{"compound": "Al₂O₃ with a Pd₃Ga metal gate", "method": "ML-r²SCAN", "remark": "a learned potential made the glass; this method failed a lab check", "eWF [eV]": 4.70}
{"compound": "HfO₂ with a crystalline Ti₃TaC₄ metal gate", "method": "ML-r²SCAN", "remark": "a learned potential made the glass; this method failed a lab check", "eWF [eV]": 4.39}
{"compound": "Pt3Sr on amorphous ZrO2", "method": "ML-r²SCAN", "remark": "a learned potential made the glass; this method failed a lab check", "eWF [eV]": 4.00}
{"compound": "HfO₂ with a NbTi metal gate, with 2 O/nm² at the interface", "method": "ML-r²SCAN", "remark": "a learned potential made the glass; this method failed a lab check", "eWF [eV]": 3.69}
{"compound": "HfO₂ with an IrPd metal gate", "method": "ML-r²SCAN", "remark": "a learned potential made the glass; this method failed a lab check", "eWF [eV]": 4.76}
{"compound": "HfO₂ with a CTl metal gate", "method": "ML-r²SCAN", "remark": "a learned potential made the glass; this method failed a lab check", "eWF [eV]": 3.95}
{"compound": "Al₂O₃ with a largely disordered Al₃Mo metal gate, with 2 O/nm² at the interface", "method": "ML-r²SCAN", "remark": "a learned potential made the glass; this method failed a lab check", "eWF [eV]": 3.76}
{"compound": "ZrO₂ with a Ru₃Pd metal gate", "method": "ML-r²SCAN", "remark": "a learned potential made the glass; this method failed a lab check", "eWF [eV]": 4.53}
{"compound": "Al₂O₃ with a largely disordered PtY metal gate", "method": "ML-r²SCAN", "remark": "a learned potential made the glass; this method failed a lab check", "eWF [eV]": 3.40}
{"compound": "ZrO₂ with an Au₃Ga metal gate", "method": "ML-r²SCAN", "remark": "a learned potential made the glass; this method failed a lab check", "eWF [eV]": 4.30}
{"compound": "HfO₂ with a crystalline WAlC₂ metal gate, with 2 O/nm² at the interface", "method": "ML-r²SCAN", "remark": "a learned potential made the glass; this method failed a lab check", "eWF [eV]": 4.02}
{"compound": "SiO₂ with a largely disordered WPb metal gate", "method": "ML-r²SCAN", "remark": "a learned potential made the glass; this method failed a lab check", "eWF [eV]": 3.93}
{"compound": "ZrO₂ with a GaPt metal gate", "method": "ML-r²SCAN", "remark": "a learned potential made the glass; this method failed a lab check", "eWF [eV]": 4.20}
{"compound": "Al₂O₃ with a crystalline NiPb metal gate", "method": "ML-r²SCAN", "remark": "a learned potential made the glass; this method failed a lab check", "eWF [eV]": 4.15}
{"compound": "HfO₂ with a W₃Bi metal gate, with 7 O/nm² at the interface", "method": "ML-r²SCAN", "remark": "a learned potential made the glass; this method failed a lab check", "eWF [eV]": 4.60}
{"compound": "CoTl on amorphous ZrO2", "method": "ML-r²SCAN", "remark": "a learned potential made the glass; this method failed a lab check", "eWF [eV]": 4.01}
{"compound": "HfSiO₄ with a crystalline TaVC₂ metal gate", "method": "ML-r²SCAN", "remark": "a learned potential made the glass; this method failed a lab check", "eWF [eV]": 4.52}
{"compound": "ZrO₂ with a Mg₃Al metal gate", "method": "ML-r²SCAN", "remark": "a learned potential made the glass; this method failed a lab check", "eWF [eV]": 3.51}
{"compound": "Al₂O₃ with a crystalline Ti₃YN₄ metal gate, with 7 O/nm² at the interface", "method": "ML-r²SCAN", "remark": "a learned potential made the glass; this method failed a lab check", "eWF [eV]": 5.42}
{"compound": "SiO₂ with a ZrSi metal gate", "method": "ML-r²SCAN", "remark": "a learned potential made the glass; this method failed a lab check", "eWF [eV]": 3.78}
{"compound": "Ti3Nb on amorphous HfO2", "method": "ML-r²SCAN", "remark": "a learned potential made the glass; this method failed a lab check", "eWF [eV]": 3.61}
{"compound": "Al₂O₃ with a Fe₃Y metal gate, with 2 O/nm² at the interface", "method": "ML-r²SCAN", "remark": "a learned potential made the glass; this method failed a lab check", "eWF [eV]": 3.58}
{"compound": "ZrO₂ with a crystalline Sb₃Ti metal gate", "method": "ML-r²SCAN", "remark": "a learned potential made the glass; this method failed a lab check", "eWF [eV]": 4.19}
{"compound": "Os3Ru on amorphous HfO2", "method": "ML-r²SCAN", "remark": "a learned potential made the glass; this method failed a lab check", "eWF [eV]": 4.38}